Surrogate-model predictions for real and hypothetical materials (not simulated directly).

monolayer ZrSe2 on Nb2CS2 was studied in ML-r2SCAN+rVV10, where its work of separation without relaxation equals 0.3 J/m².

monolayer h-BN on Cd(10-10) was studied in ML-r2SCAN+rVV10, where its work of separation without relaxation equals 0.3 J/m².

monolayer BiOCl on a Sb(0001) electrode was studied in ML-r2SCAN+rVV10, where its work of separation without relaxation equals 0.2 J/m².

monolayer BiOI on As(0001) was studied in ML-r2SCAN+rVV10, where its work of separation without relaxation equals 0.2 J/m².

monolayer BiOBr on a RuAl(110) electrode was studied in ML-r2SCAN+rVV10, where its work of separation without relaxation equals 0.5 J/m².

monolayer arsenene on VTe2 was studied in ML-r2SCAN+rVV10, where its work of separation without relaxation equals 0.3 J/m².

Within ML-r2SCAN+rVV10, monolayer SnSe on a Pd(111) electrode is found to have a work of separation without relaxation of 2.0 J/m².

Within ML-r2SCAN+rVV10, monolayer h-BN on a TaS₂ electrode is found to have a work of separation without relaxation of 0.3 J/m².

monolayer MoS2 on Pd(100) was studied in ML-r2SCAN+rVV10, where its work of separation without relaxation equals 1.7 J/m².

monolayer WSSe (Se side down) on a Cu(100) electrode was studied in ML-r2SCAN+rVV10, where its work of separation without relaxation equals 0.8 J/m².

monolayer WSSe (S side down) on NbSe2 was studied in ML-r2SCAN+rVV10, where its work of separation without relaxation equals 0.3 J/m².

monolayer ZrSe₂ on a Bi(0001) electrode was studied in ML-r2SCAN+rVV10, where its work of separation without relaxation equals 0.3 J/m².

Within ML-r2SCAN+rVV10, monolayer PbI₂ on a Bi(0001) electrode is found to have a work of separation without relaxation of 0.2 J/m².

monolayer WSi₂N₄ on a Mg(0001) electrode was studied in ML-r2SCAN+rVV10, where its work of separation without relaxation equals 0.2 J/m².

Within ML-r2SCAN+rVV10, monolayer SnSe₂ on a Nb₂CS₂ electrode is found to have a work of separation without relaxation of 0.3 J/m².

monolayer GaS on a MoSi₂(110) electrode was studied in ML-r2SCAN+rVV10, where its work of separation without relaxation equals 0.6 J/m².

monolayer SnSe on a W(100) electrode was studied in ML-r2SCAN+rVV10, where its work of separation without relaxation equals 4.5 J/m².

Within ML-r2SCAN+rVV10, monolayer BiOCl on a Ni(111) electrode is found to have a work of separation without relaxation of 0.5 J/m².

Within ML-r2SCAN+rVV10, monolayer Bi₂Se₃ on an Au(111) electrode is found to have a work of separation without relaxation of 0.6 J/m².

monolayer ZrS₃ on a PdTe₂ electrode was studied in ML-r2SCAN+rVV10, where its work of separation without relaxation equals 0.3 J/m².

monolayer HfS2 on HfTe2 was studied in ML-r2SCAN+rVV10, where its work of separation without relaxation equals 0.2 J/m².

monolayer antimonene on an Os(10-10) electrode was studied in ML-r2SCAN+rVV10, where its work of separation without relaxation equals 3.1 J/m².

Within ML-r2SCAN+rVV10, monolayer α-In₂Se₃ (octahedral In down) on a Td-MoTe₂ electrode is found to have a work of separation without relaxation of 0.3 J/m².

Within ML-r2SCAN+rVV10, monolayer WSe₂ on an Au(110) electrode is found to have a work of separation without relaxation of 0.8 J/m².

Within ML-r2SCAN+rVV10, monolayer MoTe₂ on a MoSi₂(110) electrode is found to have a work of separation without relaxation of 0.9 J/m².

Within ML-r2SCAN+rVV10, monolayer PtTe₂ on a Ti(0001) electrode is found to have a work of separation without relaxation of 2.3 J/m².

monolayer ZrS₃ on a Mg(0001) electrode was studied in ML-r2SCAN+rVV10, where its work of separation without relaxation equals 2.6 J/m².

monolayer SnS on an As(0001) electrode was studied in ML-r2SCAN+rVV10, where its work of separation without relaxation equals 0.3 J/m².

monolayer WSSe (S side down) on a Tl(10-10) electrode was studied in ML-r2SCAN+rVV10, where its work of separation without relaxation equals 0.4 J/m².

Within ML-r2SCAN+rVV10, monolayer GaS on Ti(0001) is found to have a work of separation without relaxation of 6.0 J/m².

monolayer PdSe₂ on a PdBi₂ electrode was studied in ML-r2SCAN+rVV10, where its work of separation without relaxation equals 0.4 J/m².

monolayer SnO on a Td-WTe₂ electrode was studied in ML-r2SCAN+rVV10, where its work of separation without relaxation equals 0.2 J/m².